lead hafnate–calcium stannate heterointerface, strained to LaInO$_3$ (001); an ML model of a dielectric-dependent hybrid with spin–orbit coupling (remark: this method failed a lab check); valence band step from CaSnO$_3$ to PbHfO$_3$: 1.4 eV
β-Al$_x$In$_{1-x}$GaO$_3$ (x = 0.5)–β-(Al$_x$Ga$_{1-x}$)$_2$O$_3$ (x = 0.625) heterointerface, strained to β-Ga$_2$O$_3$ ($\bar{2}$01); an ML model of a dielectric-dependent hybrid with spin–orbit coupling (remark: this method failed a lab check); valence band step from β-Al$_{1.25}$Ga$_{0.75}$O$_3$ to β-Al$_{0.5}$In$_{0.5}$GaO$_3$: 0.7 eV
PbHf$_x$Ti$_{1-x}$O$_3$ (x = 0.25)–silver niobate heterointerface, strained to KTa$_{0.25}$Nb$_{0.75}$O$_3$ (001); an ML model of a dielectric-dependent hybrid with spin–orbit coupling (remark: this method failed a lab check); valence band step from AgNbO$_3$ to PbHf$_{0.25}$Ti$_{0.75}$O$_3$: 0.2 eV
β-Al0.5Ga1.5O3/β-Al1.25In0.25Ga0.5O3 on β-Al1.5Ga0.5O3(−201); an ML model of a dielectric-dependent hybrid with spin–orbit coupling (remark: this method failed a lab check); valence band step from β-Al$_{1.25}$In$_{0.25}$Ga$_{0.5}$O$_3$ to β-Al$_{0.5}$Ga$_{1.5}$O$_3$: 0.0 eV